Machine-learning estimates, not calculations

Q: What does ML-predicted r²SCAN+rVV10 give for cubic HfO₂(111) covered by ThIr₅(0001) (remark: this method failed a lab check: work of separation)?
A: The work of separation is 1.7 J/m².

Q: What does ML-predicted r²SCAN+rVV10 give for 6H SiC(101̄0) covered by AuI(001)?
A: The work of separation is 0.84 J/m².

Q: What does ML-predicted r²SCAN+rVV10 give for SrMoO₄(001) covered by IrGe(001) (remark: this method failed a lab check: work of separation)?
A: The work of separation is 0.62 J/m².

Q: What does ML-predicted r²SCAN+rVV10 give for Sn(101) covered by Mo₃B₂(110)?
A: The work of separation is 3.2 J/m².

Task: estimate the ML-predicted r²SCAN+rVV10 result for ZnSnAs₂(110) covered by Ni₃Ge(111) (remark: this method failed a lab check: work of separation).
Answer: work of separation 1.85 J/m²

Task: estimate the ML-predicted r²SCAN+rVV10 result for VRh₃(100) covered by NbRh₃(100).
Answer: work of separation 6.4 J/m²

Q: What does ML-predicted r²SCAN+rVV10 give for Ca(111) on CaMoO4(112) (scheelite structure) (remark: this method failed a lab check: a work of adhesion's change between two substrates)?
A: The work of separation is 1.55 J/m².

Task: estimate the ML-predicted r²SCAN+rVV10 result for YCuS₂(001) covered by LiTl(100) (remark: this method failed a lab check: work of separation).
Answer: work of separation 0.88 J/m²